Ba9Ca3Zn4Ni4 (space group Pmmm) was studied in ML-r2SCAN meta-GGA, where its plasma frequency ω_p equals 1.80 eV.
Within ML-r2SCAN+rVV10, the HTaO3(0001) surface (space group R-3) is found to have an ionisation energy of 7.57 eV.
Within ML-r2SCAN meta-GGA, LaYMg2In4Ge2Rh5 (space group I4/mmm) is found to have a plasma frequency ω_p of 3.51 eV.
Within ML-DD-r2SCANH with spin-orbit coupling, CaMg4S5 (space group C2/m) is found to have a predicted band gap of 4.64 eV.
Ti3Rh5 on GaN(000-1) was studied in ML-r2SCAN meta-GGA, where its interface energy per unit area equals 1.68 J m⁻².
A Sm substitutional on In in AlInCu$_{2}$Se$_{4}$ (space group No. 121) (in the growth limit that most favours this defect) was studied in ML-r2SCAN with HSE06 band edges (remark: further charges may be stable), where its formation energy with the Fermi level at midgap equals 1.16 eV.
Within ML-r2SCAN with HSE06's shift, amorphous Ga9Te52S39 (remark: a learned potential made the glass; this method failed a lab check) is found to have a predicted optical band gap E_g from the Tauc plot of 0.64 eV.
Within ML-r2SCAN meta-GGA, RaNaTlO3 (space group C2/c) is found to have an effective hole mass of 2.79 mₑ.
Within ML-r2SCAN meta-GGA, the Lu2CdS4(011) surface (space group Pnma) is found to have an ionisation energy of 6.21 eV.
SrY15Si16 (space group Cmm2) was studied in ML-DFT (PBEsol), where its K_0 equals 87 GPa.
The (010) surface of Zr6N2H (space group Pnnm) was studied in ML-r2SCAN meta-GGA, where its work function equals 3.20 eV.
Within ML-r2SCAN meta-GGA, a neutral Sb vacancy in Hf6CoSb2 (space group P-62m) (Sb-rich) is found to have an E_f of 4.43 eV.
Within ML-r2SCAN+rVV10, InAgH2Br8 (space group P-1) is found to have an effective hole mass of 2.50 mₑ.
Within ML-r2SCAN meta-GGA, a neutral K vacancy in KLiO2 (space group P-3c1) (K-rich) is found to have an E_f of 2.78 eV.
V3Ge2 (space group P-43m) was studied in ML-r2SCAN meta-GGA, where its predicted band gap equals 0.00 eV.
Within ML-r2SCAN+U, KPtO(PO4) (space group Pna2_1) is found to have a K_0 of 81 GPa.